Estimates, from a fitted model

# ML-estimated direct gap [eV]; ML-estimated Debye temperature [K]
Mo10Pr6Se39 = 1.31, 190
ClI8NSi2Sn = 2.49, 110
TiAg4Se4 = 1.54, 170
Hg3Te2Cl1.96Br0.04 = 2.80, 110
AsBiI2SSe = 1.50, 140
NaFe(SO4)2 (space group C2/m) = 2.71, 430
GdCoO3 = 2.17, 460
Al0.0144Si0.059Ge0.926N0.0006 = 0.89, 350
In5Al4GaAs10 = 1.53, 290
Rb0.36In5Cu0.64S8 = 2.08, 240
CsGdGeS4 = 3.34, 200
In2S3TeTl2 = 1.94, 160
Fe2O12Se3 (space group R-3) = 2.69, 370
MgO12 = 2.47, 300
Sb0.01Sn0.99S2 = 2.75, 230
Zn0.98Ni0.02O = 2.92, 420
strontium nitride (Sr3N2) = 1.47, 290
K3NaO8Te2 = 4.45, 320
Pb0.45Sr0.55Ti0.995Mn0.005O3 = 3.60, 430
sodium metazirconate (Na2ZrO3) (space group C2/c) = 5.61, 520
Al3.89C2.79N0.21 = 3.09, 800
Rb2Ge2Pt = 0.88, 180
Ge0.21Sn0.79S = 1.37, 220
S7Sn3W2 = 1.45, 210